According to ML-r2SCAN meta-GGA, a neutral vacant Ga site (Va(Ga)) in Pd5Sn4Ga4Y11 in #140 (at the Ga-rich extreme) has an energy of formation of 2.20 eV. At the ML-r2SCAN meta-GGA level, a neutral As vacancy in Sr2ZnAs2 in Ibam (As-rich) shows an energy of formation of 3.35 eV. According to ML-r2SCAN meta-GGA, a neutral vacant Si site (Va(Si)) in MnSiO4 in #12 (at the Si-rich extreme) has an energy of formation of 13.21 eV. According to ML-r2SCAN meta-GGA, a neutral vacant Ag site (Va(Ag)) in AgSbTe3 in #160 (at the Ag-rich extreme) has an energy of formation of 0.35 eV. At the ML-r2SCAN meta-GGA level, a neutral P vacancy in Cu3PO4 in P-43m (P-rich) shows an energy of formation of 5.75 eV. At the ML-r2SCAN+rVV10 level, a neutral vacant Hg site (Va(Hg)) in HgNa2GeSe4 in #82 (at the Hg-rich extreme) shows an energy of formation of 2.11 eV. According to ML-r2SCAN meta-GGA, a neutral Ga vacancy in Ga5Al4 in P63/mmc (Ga-rich) has an energy of formation of 0.07 eV. At the ML-r2SCAN meta-GGA level, a neutral Si vacancy in Ni4Ge3Si in P21/m (Si-rich) shows an energy of formation of 1.85 eV. At the ML-r2SCAN+rVV10 level, a neutral vacant N site (Va(N)) in TaZn2Y2N5 in #5 (at the N-rich extreme) shows an energy of formation of 2.70 eV. According to ML-r2SCAN meta-GGA, a neutral vacant Sc site (Va(Sc)) in NiSc3 in #62 (at the Sc-rich extreme) has an energy of formation of 2.10 eV. At the ML-r2SCAN meta-GGA level, a neutral vacant N site (Va(N)) in WZr2B4N in #166 (at the N-rich extreme) shows an energy of formation of 2.48 eV. According to ML-r2SCAN meta-GGA, a neutral O vacancy in MgCd2O3 in Cmc21 (O-rich) has an energy of formation of 3.32 eV. At the ML-r2SCAN meta-GGA level, a neutral vacant Se site (Va(Se)) in CaNi2SiSe4 in #31 (at the Se-rich extreme) shows an energy of formation of 2.45 eV. At the ML-r2SCAN meta-GGA level, a neutral Co vacancy in U4CoGa12 in Im-3m (Co-rich) shows an energy of formation of 1.63 eV. At the ML-r2SCAN meta-GGA level, a neutral N vacancy in ScTi4N6 in Cmcm (N-rich) shows an energy of formation of 2.67 eV. According to ML-r2SCAN meta-GGA, a neutral vacant O site (Va(O)) in CdCa3O4 in #221 (at the O-rich extreme) has an energy of formation of 4.82 eV. According to ML-r2SCAN meta-GGA, a neutral O vacancy in SrIn2GeO6 in P-1 (O-rich) has an energy of formation of 3.71 eV. According to ML-r2SCAN meta-GGA, a neutral Si vacancy in Sc2AlSi2 in P4/mbm (Si-rich) has an energy of formation of 1.68 eV. According to ML-r2SCAN+rVV10, a neutral vacant O site (Va(O)) in TiZrSr2O6 in #225 (at the O-rich extreme) has an energy of formation of 6.19 eV. At the ML-r2SCAN meta-GGA level, a neutral Fe vacancy in FeP4 in C2/c (Fe-rich) shows an energy of formation of 3.58 eV. At the ML-r2SCAN+rVV10 level, a neutral N vacancy in Ba18Sr3Sn3P2N7 in P4/mmm (N-rich) shows an energy of formation of 1.27 eV. According to ML-r2SCAN+rVV10, a neutral vacant O site (Va(O)) in TaSr2KO5 in #71 (at the O-rich extreme) has an energy of formation of 6.47 eV. According to ML-r2SCAN meta-GGA, a neutral vacant Sn site (Va(Sn)) in SnAl2Mn in #1 (at the Sn-rich extreme) has an energy of formation of 0.83 eV. At the ML-r2SCAN meta-GGA level, a neutral vacant Ge site (Va(Ge)) in Co14Ti3Ta3Ge8 in #12 (at the Ge-rich extreme) shows an energy of formation of 2.08 eV. At the ML-r2SCAN+rVV10 level, a neutral vacant Mn site (Va(Mn)) in MnCaSiS4 in #31 (at the Mn-rich extreme) shows an energy of formation of 3.38 eV. At the ML-r2SCAN meta-GGA level, a neutral vacant O site (Va(O)) in MoSnO4 in #65 (at the O-rich extreme) shows an energy of formation of 4.51 eV. According to ML-HSE06 hybrid DFT, a neutral vacant O site (Va(O)) in Ga-jadeite (GaNaSi2O6) (at the O-rich extreme) has an energy of formation of 5.54 eV. According to ML-r2SCAN+U, a neutral O vacancy in LuHf2ON3 in Cmcm (O-rich) has an energy of formation of 6.40 eV. At the ML-r2SCAN+U level, a neutral vacant Ni site (Va(Ni)) in TiMn2NiO6 in #146 (at the Ni-rich extreme) shows an energy of formation of 2.65 eV. At the ML-r2SCAN meta-GGA level, a neutral vacant O site (Va(O)) in IrCo2CuO6 in #14 (at the O-rich extreme) shows an energy of formation of 2.72 eV. According to ML-r2SCAN meta-GGA, a neutral vacant Rh site (Va(Rh)) in half-Heusler RhZrSb (at the Rh-rich extreme) has an energy of formation of 3.30 eV. At the ML-r2SCAN meta-GGA level, a neutral vacant N site (Va(N)) in Zr3W5N8 in #166 (at the N-rich extreme) shows an energy of formation of 0.41 eV.